These calculated values have been blurred a little, so none is exact

crystal; symmetry; case; theory; remark; result
4H-SiC; -; H interstitial directly beside Mg occupying one Si site; approximate HSE06; -; thermodynamic charge transition level (+1/0) from the valence band 0.35 eV
monoclinic HfO2; P21/c; Lu_Hf substitution beside an In_Hf substitution; approximate HSE06; the host may rearrange around In_Hf–Lu_Hf(0); binding energy of the neutral pair 0.96 eV
anatase TiO2; -; H at an interstitial site directly beside N on the O sublattice; approximate HSE06; N_O–H_i(+6) may not be converged; +6/0 ionization level above the VBM 2.23 eV
LaAlO3; R-3c; +4 state of Si atom at an interstitial site, rhombohedral; approximate HSE06; r2SCAN's barrier changed by +0.31 eV from the smaller supercell to the larger, so it may not be converged in the cell's size; migration barrier (in all three dimensions) 1.48 eV
zinc-blende GaAs; -; As_Ga-Sn_Ga pair; approximate HSE06; -; pair binding energy at total charge 0 0.62 eV
WS2; -; diffusing P interstitials, q = -1, bulk 2H; approximate r2SCAN; -; rate-limiting migration barrier (within the (0 0 1) plane) 2.12 eV
diamond-cubic Ge; Fd-3m; Al on Ge's site next to B on Ge's site; approximate HSE06; -; binding energy (positive if they attract) (Fermi level at mid-gap) -0.59 eV
CaF2; Fm-3m; nearest-neighbour configuration of the H interstitial and one O atom in place of a host F atom; approximate HSE06; -; binding energy (positive if they attract) (O_F(-1) + H_i(+1) → O_F–H_i(0)) 3.37 eV
wurtzite BeO; -; interstitial P atoms with charge +5; approximate HSE06; In r2SCAN another form that isn't compact lies up to 0.1 eV below the one that the barrier counts from; hopping barrier for long-range diffusion (within the (0 0 1) plane) 2.83 eV
wurtzite AlN; -; B on Al's site next to Si on Al's site; approximate HSE06; -; pair binding energy (B_Al(0) + Si_Al(-1) → B_Al–Si_Al(-1)) 1.18 eV
periclase (MgO); -; B substituting for Mg paired with B replacing a Mg atom; approximate HSE06; -; complex binding energy for total charge -1 4.45 eV
bulk 2H-MoS2; -; S monovacancy in the first coordination shell of Cl occupying one S site; approximate HSE06; Cl_S–v_S(+1) has its parts in two layers; energy released by the reaction Cl_S(+1) + v_S(0) → Cl_S–v_S(+1) -0.13 eV
α-Al2O3; R-3c; single Al vacancy next to substitutional Ca on the Al site; approximate HSE06; "Ca_Al–v_Al(-1) can rearrange into a lower defect; Ca_Al–v_Al can rearrange into a lower defect; v_Al can rearrange into a lower defect"; charge-conserving binding energy for Ca_Al(-1) + v_Al(0) → Ca_Al–v_Al(-1) 1.12 eV
bixbyite In2O3; Ia-3; Si_In-Zn_In complex; approximate HSE06; the host may rearrange around Si_In–Zn_In(+2); +2/+1 transition level relative to the CBM (downward) 2.51 eV
wurtzite GaN; -; 1NN complex of P at a site normally held by N with interstitial F; approximate HSE06; F_i can rearrange into a lower defect; binding energy with pair and constituents neutral 0.79 eV
quartz-type GeO2; -; mobile interstitial Be in charge state +2; approximate r2SCAN; -; rate-limiting migration barrier (along [0 0 1]) 0.97 eV
Nb; Im-3m; Co_Nb–V_Nb complex, bcc; approximate r2SCAN; -; migration barrier (in all three dimensions) 1.55 eV
diamond cubic Si; Fd-3m; Te at a Si site next to an O atom at an interstitial site; approximate HSE06; -; fixed-charge binding energy for Te_Si(+1) + O_i(0) → Te_Si–O_i(+1) 0.38 eV
BN; P63/mmc; interstitial lithium diffusion, hexagonal, charge +1; approximate HSE06; -; migration energy (within the (0 0 1) plane) 0.33 eV
HfZrO4; Pc; complex of a La_Zr substitution and a W_Hf substitution, an ordered alloy; approximate HSE06; -; pair binding energy (La_Zr(-1) + W_Hf(0) → La_Zr–W_Hf(-1)) 0.11 eV
Ru; -; N_i, hcp; approximate r2SCAN; -; energy barrier for diffusion (excluding formation) (along [0 0 1]) 0.88 eV
β-Ga2O3; -; F on O's site next to N on O's site; approximate HSE06; -; binding energy with pair and constituents neutral 2.44 eV
cubic Sc2O3; -; single N atom replacing O and one F atom in place of a host O atom on neighbouring sites; approximate HSE06; -; reaction energy gain for F_O(+1) + N_O(-1) → F_O–N_O(0) -0.03 eV
zircon, ZrSiO4; -; substitutional aluminum on the silicon sublattice paired with phosphorus in place of one silicon atom; approximate HSE06; -; ε(0/-2) referenced to the valence band edge 5.81 eV